ML-r²SCAN+rVV10 predicts that a-In11S5Se60Si24 (remark: a learned potential made the glass) has an elastic modulus of 17 GPa.
ML-r²SCAN+D4 predicts that LiLu2Br7 [P21212] has a predicted bandgap of 4.4 eV.
ML-r²SCAN, averaged at 300 K, over all directions gives As6P6IrO20 [Immm] an average hole effective mass of 6 m_e.
ML-DFT-r2SCAN gives crystalline Sn3Co on amorphous Al2O3 (remark: a learned potential made the glass) a work of separation W_sep without relaxation of 0.4 J/m².